Machine-learning estimates, not calculations

Calculations on F in an interstitial position paired with vanadium in an interstitial position in baddeleyite-type HfO$_{2}$ with ML-DFT-HSE06 (remark: shallow levels aren't counted) yield a transition level above valence band (+1/0) of 3.54 eV. With estimated DFT-HSE06, we obtain for $\mathrm{Zn_{Ga}}$–$\mathrm{Ni_{i}}$ in wurtzite GaN [P6$_{3}$mc, hexagonal] (remark: shallow levels aren't counted) a transition level above valence band (+1/0) of 1.4 eV. With ML-estimated DFT-HSE06, we obtain for $\mathrm{N_{Si}}$–$\mathrm{H_{i}}$ in 4H-SiC (remark: shallow levels aren't counted) a transition level above valence band (+1/0) of 1.08 eV. Calculations on Li migration by the interstitial mechanism in InGaAs2 [P-4m2] (ordered zinc-blende, charge +1) with ML-predicted DFT-r2SCAN yield a migration barrier of 0.44 eV. With ML-DFT-HSE06, we obtain for $\mathrm{V_{O}}$–$\mathrm{Li_{i}}$ in α-quartz SiO$_{2}$ [P3$_{2}$21, trigonal] a binding energy (positive if they attract) (v_O(0) + Li_i(+1) → v_O–Li_i(+1)) of -0.11 eV. With estimated DFT-HSE06, we obtain for $\mathrm{O_{Mg}}$–$\mathrm{Se_{O}}$ in MgO [Fm$\bar{3}$m, cubic] (remark: shallow levels aren't counted) a transition level above valence band (-3/-4) of 6.47 eV. With ML-DFT-r2SCAN, we obtain for Co-vacancy-assisted migration of Co-site Y in fluorite-type CoSi$_{2}$ a migration barrier of 2.88 eV. With ML-estimated DFT-HSE06, we obtain for $\mathrm{Cu_{Mo}}$–$\mathrm{Sc_{Mo}}$ in molybdenite (MoS$_{2}$) [P6$_{3}$/mmc, hexagonal] a binding energy (positive if they attract) (Cu_Mo(0) + Sc_Mo(-1) + h⁺ → Cu_Mo–Sc_Mo(0)) of 0.62 eV. Calculations on $\mathrm{B_{In}}$–$\mathrm{H_{i}}$ in bixbyite In$_{2}$O$_{3}$ [Ia$\bar{3}$, cubic] with surrogate DFT-HSE06 yield a binding energy (positive if they attract) (B_In(0) + H_i(+1) → B_In–H_i(+1)) of 0.89 eV. With surrogate DFT-HSE06, we obtain for Be on Ga's site next to interstitial Mn in zinc-blende GaP [F-43m] (remark: shallow levels aren't counted) a transition level below conduction band (0/-1) of 0.49 eV. With ML-DFT-HSE06, we obtain for $\mathrm{La_{Hf}}$–$\mathrm{Sc_{Zr}}$ in HfZrO$_{4}$ [Pc, monoclinic] (alloy with ordered site occupancy) a binding energy (positive if they attract) (Fermi level at mid-gap) of -0.11 eV. Calculations on $\mathrm{B_{N}}$–$\mathrm{Se_{N}}$ in h-BN with estimated DFT-HSE06 (remark: shallow levels aren't counted) yield a transition level above valence band (0/-1) of 3.63 eV. Calculations on $\mathrm{Ba_{Ge}}$–$\mathrm{V_{Ge}}$ in rutile GeO$_{2}$ [P4$_{2}$/mnm, tetragonal] with ML-predicted DFT-HSE06 yield a binding energy (positive if they attract) (Fermi level at the valence band's top) of 3.62 eV. Calculations on $\mathrm{Sr_{Ga}}$–$\mathrm{Ga_{i}}$ in monoclinic Ga$_{2}$O$_{3}$ with surrogate DFT-HSE06 yield a binding energy (positive if they attract) (between neutral defects) of 4.05 eV. With estimated DFT-HSE06, we obtain for $\mathrm{Lu_{Al}}$–$\mathrm{Zn_{Al}}$ in theta-Al$_{2}$O$_{3}$ (remark: shallow levels aren't counted) a transition level above valence band (+1/0) of 0.45 eV. Calculations on $\mathrm{Fe_{Zr}}$–$\mathrm{Ta_{Si}}$ in ZrSiO$_{4}$ [I4$_{1}$/amd, tetragonal] with ML-DFT-HSE06 yield a binding energy (positive if they attract) (between neutral defects) of 4.74 eV. With surrogate DFT-HSE06, we obtain for Ge migration by the interstitial mechanism in WSe2 [P63/mmc] (bulk 2H, charge 0) a migration barrier of 1 eV. With estimated DFT-HSE06, we obtain for Be on Si's site next to interstitial Mn in diamond cubic Si [Fd-3m] a binding energy (positive if they attract) (between neutral defects) of 3.47 eV. With ML-predicted DFT-HSE06, we obtain for Ta on Cd's site next to interstitial N in zinc-blende CdTe [F-43m] a binding energy (positive if they attract) (Ta_Cd(+1) + N_i(0) → Ta_Cd–N_i(+1)) of 0.39 eV. Calculations on Te hopping between interstitial positions in bulk 2H-WS$_{2}$ (q=0) with ML-DFT-r2SCAN yield a migration barrier of 1.06 eV. With surrogate DFT-HSE06, we obtain for $\mathrm{Ca_{Y}}$–$\mathrm{Cu_{Y}}$ in cubic Y$_{2}$O$_{3}$ (remark: shallow levels aren't counted) a transition level above valence band (+1/0) of 0.68 eV. With estimated DFT-HSE06, we obtain for Ti on Al's site next to interstitial Co in wurtzite AlN [P63mc] a binding energy (positive if they attract) (Ti_Al(+1) + Co_i(+1) → Ti_Al–Co_i(+2)) of -0.44 eV. Calculations on $\mathrm{V_{Ge}}$–$\mathrm{Cu_{i}}$ in diamond-cubic Ge with estimated DFT-HSE06 (remark: shallow levels aren't counted) yield a transition level above valence band (-2/-3) of 0.54 eV. With ML-estimated DFT-HSE06, we obtain for B on Sn's site next to Ga on Sn's site in rutile SnO2 [P42/mnm] (remark: shallow levels aren't counted) a transition level above valence band (+1/0) of 0.5 eV. With ML-predicted DFT-r2SCAN, we obtain for O-vacancy-assisted migration of O-site Cl in bixbyite Sc$_{2}$O$_{3}$ (q=+3) a migration barrier of 1.76 eV. With ML-estimated DFT-r2SCAN, we obtain for Si hopping between interstitial positions in zincblende ZnTe (q=0) a migration barrier of 0.52 eV. Calculations on $\mathrm{Cl_{i}}$–$\mathrm{H_{i}}$ in alpha-SnO with estimated DFT-HSE06 yield a binding energy (positive if they attract) (between neutral defects) of 1.16 eV. Calculations on C on La's site next to C on La's site in hexagonal La2O3 [P-3m1] with ML-predicted DFT-HSE06 (remark: shallow levels aren't counted) yield a transition level above valence band (+3/+2) of 0.75 eV. Calculations on $\mathrm{N_{O}}$–$\mathrm{Zn_{Ga}}$ in InGaZnO$_{4}$ [P2/m, monoclinic] (alloy with ordered site occupancy) with surrogate DFT-HSE06 (remark: shallow levels aren't counted) yield a transition level above valence band (+3/-1) of 1.61 eV. Calculations on $\mathrm{C_{As}}$–$\mathrm{F_{i}}$ in zincblende GaAs with ML-estimated DFT-HSE06 yield a binding energy (positive if they attract) (C_As(-1) + F_i(+1) → C_As–F_i(0)) of 0.81 eV. Calculations on $\mathrm{Mo_{Zr}}$–$\mathrm{H_{i}}$ in monoclinic ZrO$_{2}$ [P2$_{1}$/c, monoclinic] with ML-predicted DFT-HSE06 yield a binding energy (positive if they attract) (between neutral defects) of 1.18 eV. With ML-predicted DFT-HSE06, we obtain for $\mathrm{Mn_{i}}$–$\mathrm{Na_{i}}$ in wurtzite ZnO [P6$_{3}$mc, hexagonal] a binding energy (positive if they attract) (Mn_i(0) + Na_i(+1) + e⁻ → Mn_i–Na_i(0)) of 0.23 eV.